These calculated values have been blurred a little, so none is exact

{"compound": "α-quartz SiO2", "system": "B_Si–F_i pair", "method": "approximate HSE06 hybrid DFT", "remark": "B_Si–F_i(-2) is lower with its parts further apart; B_Si–F_i can rearrange into a lower defect; F_i can rearrange into a lower defect", "complex binding energy for (B_Si–F_i)[2-] from B_Si[-] + F_i[-] (energy cost of separating the pair) [eV]": -1.56}
{"compound": "α-Al2O3", "space_group": "R-3c", "system": "La on Al's site next to Y on Al's site", "method": "approximate HSE06 hybrid DFT", "remark": "some electrons of La_Al–Y_Al(-2) may be the host's own", "complex binding energy for (La_Al–Y_Al)[2-] from La_Al[0] + Y_Al[0] + 2 e⁻ (energy cost of separating the pair) [eV]": 0.24}
{"compound": "rutile SnO2", "space_group": "P42/mnm", "system": "Zn on Sn's site next to interstitial H", "method": "approximate HSE06 hybrid DFT", "complex binding energy for (Zn_Sn–H_i)[0] from Zn_Sn[-] + H_i[+] (energy cost of separating the pair) [eV]": 0.88}
{"compound": "monoclinic HfO2", "space_group": "P21/c, no. 14", "system": "N_O–N_O pair", "method": "approximate HSE06 hybrid DFT", "remark": "N_O–N_O(+6) may not be converged", "charge-state transition level (6+/4+) referenced to the VBM [eV]": 0.69}